# Learned estimates of DFT results for real and hypothetical materials

ML-r2SCAN+rVV10 with HSE06 band edges run on Sn2S3(001)/ZrGeTe4(010) heterointerface finished: valence band step from the substrate to the film = -0.7 eV